Calculated results with some random noise added

{"compound": "o-HfO2", "space_group": "Pca21, orthorhombic", "system": "Mg_{Hf}–Sc_{Hf} center", "method": "approximate hybrid DFT (HSE06)", "remark": "the host may rearrange around Mg_Hf–Sc_Hf(+1); the host may rearrange around Mg_Hf(+1)", "E_bind ((Mg_{Hf}-Sc_{Hf}) (q = +1) from Mg_{Hf} (q = +1) + Sc_{Hf} (q = 0), positive = bound) [eV]": 0.65}